Values estimated by a neural network for real and hypothetical materials (not first-principles results).

With ML-r2SCAN+rVV10, we obtain for amorphous Si60Ti22Zr18 oxide (remark: a learned potential made the glass) a formation energy E_f of -3.1 eV per atom.
With ML-r2SCAN+rVV10, we obtain for amorphous Sn15Ge20P14Te51 (remark: a learned potential made the glass) a formation energy E_f of 0.0 eV per atom.
Calculations on amorphous La44Mg43Si13 oxide with ML-r2SCAN+rVV10 (remark: a learned potential made the glass) yield a formation energy E_f of -3.3 eV per atom.
Calculations on amorphous Ba64Ca33Al3 oxynitride with 44% N with ML-r2SCAN+rVV10 (remark: a learned potential made the glass) yield a formation energy E_f of -1.8 eV per atom.
With ML-r2SCAN+rVV10, we obtain for amorphous In52W18As16Zn14 oxide (remark: a learned potential made the glass) a formation energy E_f of -1.9 eV per atom.
With ML-r²SCAN, we obtain for amorphous Fe63B6P31 (remark: a learned potential made the glass) a formation energy E_f of -0.1 eV per atom.
With ML-r2SCAN+rVV10, we obtain for amorphous 47.9HfO2·19.9Al2O3·17.1La2O3·15.1SrO (remark: a learned potential made the glass) a formation energy E_f of -3.6 eV per atom.
With ML-r2SCAN+rVV10, we obtain for amorphous Hf72La20Se8 oxide (remark: a learned potential made the glass) a formation energy E_f of -3.6 eV per atom.
With ML-r²SCAN, we obtain for amorphous Fe81P19 (remark: a learned potential made the glass) a formation energy E_f of -0.1 eV per atom.
Calculations on amorphous Ag23Ge27Se27S23 with ML-r2SCAN+rVV10 (remark: a learned potential made the glass) yield a formation energy E_f of -0.2 eV per atom.
With ML-r²SCAN, we obtain for amorphous Co39Ta27Ti11B23 (remark: a learned potential made the glass) a formation energy E_f of -0.2 eV per atom.
Calculations on amorphous 42.5Ga2O3·20.8Al2O3·33.3ZnO·3.3In2O3 with ML-r2SCAN+rVV10 (remark: a learned potential made the glass) yield a formation energy E_f of -2.2 eV per atom.
With ML-r2SCAN+rVV10, we obtain for amorphous As40Sb36Se24 (remark: a learned potential made the glass) a formation energy E_f of 0.0 eV per atom.
Calculations on amorphous Al0.89Pb0.07Sr0.04O1.298N0.098 with ML-r2SCAN+rVV10 (remark: a learned potential made the glass) yield a formation energy E_f of -3.0 eV per atom.
With ML-r2SCAN+rVV10, we obtain for amorphous 82TeO2·18MgO (remark: a learned potential made the glass) a formation energy E_f of -1.3 eV per atom.
With ML-r2SCAN+rVV10, we obtain for amorphous Ga56Te44 (remark: a learned potential made the glass) a formation energy E_f of -0.2 eV per atom.